crystal  symmetry  functional  Young's modulus of elasticity [GPa]
As1 La1 Ni2 Sb1  I4/mmm  ML-DFT (r2SCAN)  128
Sc3Mg3TiCu2  P-62m  ML-DFT (r2SCAN)  68
Al2 F8 Sr1  C2/m  ML-DFT (r2SCAN)  103
La2 Mg1 Sb4  P-4m2  ML-r²SCAN+rVV10  78
Ho1 Mn2 O4  P2/m  ML-r²SCAN+U  154
Ag1 Al4 Ir3 Sr2  P-4m2  ML-DFT (r2SCAN)  82
Ba1 Mg8 O3 Sr3 Te9  P63mc  ML-r²SCAN+rVV10  58
Cu2 O20 Pr3 Sb3 Si1 V2  P-1  ML-r²SCAN+U  133
B2 K2 La1 Te6 Tl1  P21/c  ML-DFT (r2SCAN)  21.4
β-hafnium oxyphosphate  -  ML-DFT (r2SCAN)  182
Ag3 Nb1  Pm-3m  ML-DFT (r2SCAN)  102
ScNbAl2  I4/mmm  ML-DFT (r2SCAN)  156